Y4Pd2Zn3 (C2/m) by ML-r²SCAN → interband ε2 (1.5 eV) 21.5
Pd4ZrIn5 (P4/mmm) by ML-r²SCAN → interband ε2 (1.5 eV) 16.4
orthorhombic Pt3Bi4Te2 (Cmmm, orthorhombic) by ML-r²SCAN → interband ε2 (1.5 eV) 28.9
triclinic Sn8Au3Se8 (P-1, triclinic) by ML-r2SCAN+rVV10 → interband ε2 (1.5 eV) 20.4